Rh (space group No. 194), dilute-limit Ru incorporation
functional: ML-r2SCAN
solution energy relative to the elemental solute: 0.02 eV

Nb (space group No. 229), dilute-limit Te incorporation
functional: ML-r2SCAN
solution energy relative to the elemental solute: -0.65 eV

W (space group Pm-3n), dilute Ta solute
functional: ML-r2SCAN
solution energy relative to the elemental solute: -0.14 eV

Co (space group No. 194), dilute-limit Ag incorporation
functional: ML-r2SCAN
solution energy relative to the elemental solute: 1.71 eV